According to ML-r2SCAN+rVV10, TiS₃ monolayer supported on Ti₂CCl₂ has a Wad (unrelaxed) of 0.3 J/m^2.

According to ML-r2SCAN+rVV10, arsenene monolayer supported on Ir(100) has a Wad (unrelaxed) of 2.5 J/m^2.

According to ML-r2SCAN+rVV10, MoS₂ monolayer supported on PtTe₂ has a Wad (unrelaxed) of 0.3 J/m^2.

At the ML-r2SCAN+rVV10 level, WSSe monolayer (S side down) supported on VN(100) shows a Wad (unrelaxed) of 0.6 J/m^2.

According to ML-r2SCAN+rVV10, BiOCl monolayer supported on PtTe has a Wad (unrelaxed) of 0.2 J/m^2.

According to ML-r2SCAN+rVV10, monolayer antimonene on Sc(0001) has a Wad (unrelaxed) of 3.5 J/m^2.

According to ML-r2SCAN+rVV10, monolayer BiOI on PdTe2 has a Wad (unrelaxed) of 0.2 J/m^2.

According to ML-r2SCAN+rVV10, monolayer PtTe2 on NbS2 has a Wad (unrelaxed) of 0.4 J/m^2.

According to ML-r2SCAN+rVV10, TiS₃ monolayer supported on Os(0001) has a Wad (unrelaxed) of 3.0 J/m^2.

At the ML-r2SCAN+rVV10 level, monolayer WS2 on Zr(10-10) shows a Wad (unrelaxed) of 2.1 J/m^2.

At the ML-r2SCAN+rVV10 level, monolayer GaTe on Sn(100) shows a Wad (unrelaxed) of 0.3 J/m^2.

At the ML-r2SCAN+rVV10 level, SnSe monolayer supported on Rh(111) shows a Wad (unrelaxed) of 2.0 J/m^2.

At the ML-r2SCAN+rVV10 level, HfSe₂ monolayer supported on Ir(100) shows a Wad (unrelaxed) of 1.5 J/m^2.

According to ML-r2SCAN+rVV10, WSSe monolayer (S side down) supported on Ti₃C₂Cl₂ has a Wad (unrelaxed) of 0.3 J/m^2.

According to ML-r2SCAN+rVV10, monolayer GaTe on Os(0001) has a Wad (unrelaxed) of 1.2 J/m^2.

According to ML-r2SCAN+rVV10, monolayer InSe on RhTe2 has a Wad (unrelaxed) of 0.3 J/m^2.

At the ML-r2SCAN+rVV10 level, SnO monolayer supported on 1T-TaS₂ shows a Wad (unrelaxed) of 0.2 J/m^2.

According to ML-r2SCAN+rVV10, monolayer MoSSe (Se side down) on As(01-12) has a Wad (unrelaxed) of 0.4 J/m^2.

According to ML-r2SCAN+rVV10, PtSe₂ monolayer supported on Ag(111) has a Wad (unrelaxed) of 0.9 J/m^2.

According to ML-r2SCAN+rVV10, GaTe monolayer supported on ZrC(100) has a Wad (unrelaxed) of 0.4 J/m^2.

According to ML-r2SCAN+rVV10, BiOBr monolayer supported on ZrN(100) has a Wad (unrelaxed) of 0.9 J/m^2.

According to ML-r2SCAN+rVV10, WSi₂N₄ monolayer supported on Hf(101̄0) has a Wad (unrelaxed) of 0.6 J/m^2.

According to ML-r2SCAN+rVV10, SnO monolayer supported on Ti₃C₂Cl₂ has a Wad (unrelaxed) of 0.2 J/m^2.

At the ML-r2SCAN+rVV10 level, monolayer arsenene on VTe2 shows a Wad (unrelaxed) of 0.3 J/m^2.